# ML estimates

CaIr3B2 (space group P6/mmm); ML-r2SCAN meta-GGA; average linear thermal expansion coefficient at 300 K 7.5 ppm/°C
As₂P₃Pr (space group P2₁/m), (100) face; an ML model of the study of adsorption in HSE06+D4 (starting from r2SCAN+rVV10's structures); adsorption energy ΔE_S calculated with HSE06+D4 -0.57 eV
BMo₂Os₂ (space group R3̄m); ML-vdW-DF-cx; formation energy -0.12 eV per atom
single-layer MoTe₂/Ga(010) interface; ML-r2SCAN+rVV10 with HSE06 band edges (remark: this method failed a lab check); electron Schottky barrier 0.55 eV
amorphous As24Sb8Se68; ML-r2SCAN+D3 (remark: a learned potential made the glass); per-atom formation energy -0.03 eV per atom
Cd5Te4Se (space group R3m), carriers: both; ML-HSE06 with spin-orbit coupling where it matters, over all directions; electron effective mass 0.113 m₀
NiO₆Sb₂Tc (space group C2/c); ML-r2SCAN+U; estimated energy gap 1.39 eV
film of Ag₃Sn on Si(111), with Pt segregated at the interface; ML-r2SCAN meta-GGA; γ_int 0.13 J/m2
Y3OsTe2 (space group C2/m); ML-HSE06 hybrid DFT; estimated energy gap 0.00 eV
Ba₈Pd₃Rh (space group C222), (010) face; ML-r2SCAN meta-GGA; surface energy σ 0.28 J/m2
single-layer InSe/ZrTe₂ interface; ML-r2SCAN+rVV10; ideal work of separation (unrelaxed) 0.26 J/m2
glassy Si₅₄K₃₈As₈; ML-r2SCAN with HSE06's shift (remark: a learned potential made the glass; this method failed a lab check); estimated Eg (Tauc) 1.91 eV